{"compound": "Hf₂Co₂Ga", "space_group": "P4/mbm", "system": "Co–Hf antisite pair, charge: 0", "method": "ML-r2SCAN", "total energy change on exchanging the positions of two nearby atoms [eV]": 2.45}
{"compound": "Ru(0001)–Ti-terminated Ti₂AlN(0001) (211 MAX type) interface", "method": "ML-r2SCAN+rVV10", "remark": "this method failed a lab check", "interfacial cleavage energy [J m-2]": 6.09}